Estimated by a model fitted to DFT

We ran ML-HSE06 on a Li_i interstitial beside titanium replacing a germanium atom in quartz-type GeO2 (remark: shallow levels aren't counted) and found that its +1/-1 ionization level above the VBM is 4.82 eV.
We ran ML-estimated HSE06 on the Ni_Zr-Cu_i pair in monoclinic ZrO2 and found that its binding energy (positive if they attract) (between neutral defects) is 5.62 eV.
When Ga_int in charge state -1 in AlN (wurtzite) is calculated with estimated HSE06, the rate-limiting migration barrier is 1.4 eV.
We ran ML-predicted HSE06 on the Lu-on-Hf substitution adjacent to Be occupying one Hf site in monoclinic HfO2 (remark: shallow levels aren't counted) and found that its transition level below conduction band (+1/0) is 5.08 eV.
When Ge_int(-2) in CaF2 (Fm-3m) (fluorite-type) is calculated with surrogate HSE06, the migration enthalpy is 1 eV.
When a vacant silicon site beside a Sb_Si substitution in 4H-SiC is calculated with surrogate HSE06, the binding energy of the complex formed via Sb_Si(+1) + v_Si(-4) → Sb_Si–v_Si(-3) is 2.01 eV.
When the 1NN complex of substitutional Ga on the Hf site with substitutional Lu on the Hf site in Hf0.5Zr0.5O2 in hafnia's polar orthorhombic form, with Hf and Zr in alternate (001) planes is calculated with ML-predicted HSE06 (remark: shallow levels aren't counted), the E_C − ε(-2/-4) is 0.15 eV.
When As on the Al sublattice as a nearest neighbour of an extra O atom between lattice sites in α-Al2O3 (R-3c) is calculated with surrogate HSE06 (remark: shallow levels aren't counted), the ε(0/-2) above the valence band maximum is 4.85 eV.
We ran surrogate HSE06 on the Lu_Ga-F_i complex in zinc-blende GaAs (remark: shallow levels aren't counted) and found that its +1/-1 charge-state transition energy above the VBM is 0.18 eV.
When C substituting for O next to the Ge-on-Mg substitution in rock-salt MgO is calculated with surrogate HSE06, the reaction energy gain for C_O(+2) + Ge_Mg(+2) → C_O–Ge_Mg(+4) is 0 eV.
We ran ML-predicted HSE06 on a complex of a Nb atom occupying a Ga site and an O interstitial in β-Ga2O3 (remark: shallow levels aren't counted) and found that its E(+2/0) − E_VBM is 2.14 eV.
When a complex of Cd on the Zr site and a P_Si substitution in ZrSiO4 (I41/amd) is calculated with surrogate HSE06, the pair binding energy for a Fermi level at mid-gap is 0.89 eV.
When a Mn interstitial beside P substituting for Si in diamond cubic Si (Fd-3m) is calculated with ML-HSE06, the energy released by the reaction P_Si(+1) + Mn_i(0) → P_Si–Mn_i(+1) is 0.11 eV.
When the first-neighbour pair formed by the Ge-on-Ga substitution and the F interstitial in InGaZnO4 (P2/m) (an ordered alloy) is calculated with surrogate HSE06 (remark: shallow levels aren't counted), the ε(+1/0) referenced to the valence band edge is 0.47 eV.
We ran estimated HSE06 on As on the Sn sublattice paired with the H interstitial at nearest-neighbour distance in tetragonal rutile SnO2 and found that its complex binding energy, As_Sn(-1) + H_i(+1) → As_Sn–H_i(0) is 1.27 eV.
We ran ML-predicted HSE06 on the Bi-on-Ge substitution in the first coordination shell of the V_Ge defect in germanium and found that its binding energy, neutral complex from neutral partners is 1.91 eV.
When the nearest-neighbour configuration of a single O atom replacing N and Nb occupying one Si site in β-Si3N4 is calculated with estimated HSE06, the binding energy (positive if they attract) (Nb_Si(-1) + O_N(-3) → Nb_Si–O_N(-4)) is 0.95 eV.
We ran ML-predicted HSE06 on Ge at a site normally held by In and the In interstitial on neighbouring sites in ZB InP and found that its reaction energy gain for Ge_In(+1) + In_i(+1) + 2 e⁻ → Ge_In–In_i(0) is 0.25 eV.
When a nearest-neighbor pair of an extra, interstitial K atom and O in place of one C atom in diamond (C) is calculated with ML-estimated HSE06, the pair binding energy at total charge +2 is 0.15 eV.
We ran ML-estimated r2SCAN on Si_Zn with a neighbouring V_Zn [-2] in ZnS (zinc-blende) and found that its migration energy is 1.69 eV.
We ran estimated HSE06 on the Ca_W substitutional defect as a nearest neighbour of the Cl-on-S substitution in bulk 2H-WS2 and found that its charge-neutral pair binding energy is 2.25 eV.
When a complex of Mg substituting for Si and a C interstitial in α-quartz SiO2 is calculated with estimated HSE06 (remark: shallow levels aren't counted), the E_C − ε(0/-1) is 4.04 eV.
When P on N's site next to interstitial O in wurtzite GaN (P63mc) is calculated with ML-predicted HSE06 (remark: shallow levels aren't counted), the energy of the +4/+3 transition below the conduction band bottom is 2.99 eV.
When a complex of Al in place of one B atom and Sc on the B site in cubic BN is calculated with ML-HSE06, the equilibrium binding energy at the conduction band's bottom is -0.28 eV.
We ran ML-HSE06 on a complex of Al replacing an In atom and Ca substituting for In in bixbyite In2O3 (Ia-3) (remark: shallow levels aren't counted) and found that its (+2/+1) level measured from the valence band maximum is 0.13 eV.
We ran ML-r2SCAN on interstitial N in Co (hcp) and found that its migration barrier is 1.17 eV.
We ran ML-predicted HSE06 on As replacing an O atom paired with a missing Hf atom in hafnon, HfSiO4 (remark: shallow levels aren't counted) and found that its -4/-5 thermodynamic level (from VBM) is 5.04 eV.
When an Y_Sc substitution paired with zirconium in place of one scandium atom in bixbyite Sc2O3 is calculated with ML-estimated HSE06, the binding energy (positive if they attract) (Y_Sc(0) + Zr_Sc(-1) → Y_Sc–Zr_Sc(-1)) is 0.2 eV.